hexagonal Cd(10-10) on top of cubic CaSe(100)
functional: ML-r²SCAN+rVV10 with HSE06 band edges
remark: this method failed a lab check
electron barrier: 1.06 eV